Machine-learning estimates, not calculations

Task: estimate the estimated HSE06 result for K on Hf's site next to La on Hf's site in polar orthorhombic HfO2 (remark: shallow levels aren't counted).
Answer: transition level above valence band (-2/-4) 1.91 eV

Task: estimate the surrogate HSE06 result for the Pt_C-H_i pair in 4H-SiC (remark: shallow levels aren't counted).
Answer: position of the 0/-1 level above the VBM 2.07 eV

Q: What does ML-predicted r2SCAN give for Ca(Mo) diffusing via V(Mo) in Mo (bcc)?
A: The rate-limiting migration barrier is 1.66 eV.

Task: estimate the surrogate HSE06 result for the Si-on-Zn substitution and C on the S sublattice side by side in zinc-blende ZnS (remark: shallow levels aren't counted).
Answer: (0/-2) level measured from the valence band maximum 3.35 eV